Surrogate-model predictions

Q: What does ML-estimated HSE06 give for Ba on Hf's site next to Sr on Hf's site in monoclinic HfO2 (remark: shallow levels aren't counted)?
A: The thermodynamic 0/-2 level above the valence band is 1.55 eV.

Task: estimate the ML-predicted r2SCAN result for Ta interstitial with charge +2 in ZrO2 (P42/nmc) (tetragonal).
Answer: long-range migration barrier 2.12 eV

Task: estimate the ML-HSE06 result for a single Cr interstitial as a nearest neighbour of B on the C sublattice in 4H-SiC.
Answer: binding energy (positive if they attract) (B_C(0) + Cr_i(+2) → B_C–Cr_i(+2)) 1.62 eV

Task: estimate the surrogate HSE06 result for Sr substituting for Al next to an extra, interstitial Ni atom in alpha-Al2O3 (R-3c).
Answer: binding energy for Sr_Al(0) + Ni_i(+3) → Sr_Al–Ni_i(+3) 1.06 eV